These calculated values have been blurred a little, so none is exact.

Going by approximate r2SCAN, the 3D migration barrier for W_{i} diffusion in zinc-blende SeZn (3+ charge state, unpaired electrons: 3) should be 1.27 eV.
For reference, the approximate r2SCAN upper bound on the 3D migration barrier for Ar_{i} diffusion in wurtzite OZn (neutral charge state) is 1.41 eV.
At the approximate r2SCAN+rVV10 with HSE06 band edges level, the valence band offset ΔE_v (positive if lower in BaNiO3) for a CoF2(101) (P42/mnm)/BaNiO3(10-10) (P63/mmc) heterostructure is about -0.27 eV.
For a system consisting of a Cu3TaSe4(110) (P-43m)/InBr(110) (Cmcm) heterostructure, the approximate r2SCAN+rVV10 with HSE06 band edges valence band offset ΔE_v (positive if lower in InBr) is -0.80 eV.
For the acceptor ionization energy (0/1-) for a Zn-on-In substitution (ZnIn) in cubic In2O3, the approximate PBE0 value is 1.2 eV.
We report the approximate r2SCAN with HSE06 band edges hole Schottky barrier for NbPtSi on GaP(001) (remark: this method failed its lab check) as about 1.36 eV.
Going by approximate HSE06, the metastable acceptor ionization energy (0/1-) for a Ge–Si defect pair (GeZr–SiZr) in monoclinic O2Zr should be 3.9 eV.
